Surrogate-model predictions

- hexagonal SrPd5(10-10)/trigonal Sb2Te(0001) interface: surrogate r2SCAN+rVV10 work of separation 2.45 J/m²
- Re(0001)/TiAl-terminated Ti3AlN(111) interface: surrogate r2SCAN+rVV10 (remark: this method has passed no lab check, and failed one on pairs that react) work of separation 5.21 J/m²
- Fm-3m Ir(100) on P213 RhSi(110): surrogate r2SCAN+rVV10 work of separation 4.77 J/m²
- hexagonal YbSi2(11-21)/hexagonal MoN(10-11) interface: surrogate r2SCAN+rVV10 work of separation 2.45 J/m²